- YZr5VBi intermetallic (space group P4mm): ML-r²SCAN estimated band gap 0.00 eV